Output of a DFT surrogate for possibly hypothetical materials

We ran ML-HSE06+SOC on GaAs0.5625Sb0.4375/AlSb on InAs(001) (remark: this method failed a lab check) and found that its VBO (first layer relative to the second layer) is 0.29 eV.
We ran ML-HSE06+SOC on InAs0.0625P0.9375/InP on InAs(001) (remark: this method failed a lab check) and found that its VBO (first layer relative to the second layer) is 0.02 eV.
When the ZnSe/Hg0.25Mg0.75S heterojunction on InP(001) is calculated with ML-HSE06+SOC (remark: this method failed a lab check), the VBO (first layer relative to the second layer) is 0.91 eV.
We ran ML-HSE06+SOC on the In0.1875Al0.125Ga0.6875As/In0.0625Al0.9375As0.9375P0.0625 heterojunction on GaAs(001) (remark: this method failed a lab check) and found that its VBO (first layer relative to the second layer) is 0.54 eV.
When the Si0.8125Ge0.1875/Si0.46875Ge0.53125 heterojunction on AlP(001) is calculated with ML-HSE06+SOC (remark: this method failed a lab check), the VBO (first layer relative to the second layer) is -0.37 eV.
We ran ML-HSE06+SOC on the ZnTe/MgSe0.625Te0.375 heterojunction on InP(001) (remark: this method failed a lab check) and found that its VBO (first layer relative to the second layer) is 1.04 eV.
When the ZnSe/In0.375Ga0.625P heterojunction on GaAs(110) is calculated with ML-HSE06+SOC (remark: this method failed a lab check), the VBO (first layer relative to the second layer) is -0.49 eV.
When the Pt0.28125Ge0.71875/Si heterojunction on Si(001) is calculated with ML-HSE06+SOC (remark: this method failed a lab check), the VBO (first layer relative to the second layer) is 0.87 eV.
We ran ML-HSE06+SOC on the Zn0.1875Cd0.8125Se/In0.375Al0.375Ga0.25As heterojunction on GaAs(110) (remark: this method failed a lab check) and found that its VBO (first layer relative to the second layer) is -0.60 eV.
When the In0.1875Al0.0625Ga0.75As/In0.6875Ga0.3125P0.5625Sb0.4375 heterojunction on InP(110) is calculated with ML-HSE06+SOC (remark: this method failed a lab check), the VBO (first layer relative to the second layer) is -0.30 eV.
We ran ML-HSE06+SOC on the Zn0.1875Cd0.8125Se/In0.375Al0.625As0.4375P0.5625 heterojunction on InP(001) (remark: this method failed a lab check) and found that its VBO (first layer relative to the second layer) is -0.39 eV.
We ran ML-HSE06+SOC on the In0.125Al0.125Ga0.75Sb/In0.375Ga0.625Sb heterojunction on GaSb(001) (remark: this method failed a lab check) and found that its VBO (first layer relative to the second layer) is -0.14 eV.